| compound | space group | system | method | remark | result |
|---|---|---|---|---|---|
| Mg5Hg35Te8S32 | I-4 | - | ML-r2SCAN+rVV10 | - | formation energy per atom -0.38 eV/atom |
| BeMg2Se3 | Cc | selenium vacancy defect | ML-DD-RSH-CAM | further charges may be stable | (0/-1) charge transition level above the VBM 4.03 eV |
| amorphous Si0.66Al0.34O1.52N0.21 | - | - | ML-r²SCAN | a learned potential made the glass | energy of formation -2.70 eV/atom |
| amorphous Fe46Ni35B19 (at.%) | - | - | ML-r²SCAN | a learned potential made the glass; the modulus is about 15% above a fully relaxed glass's | modulus of elasticity in tension 154 GPa |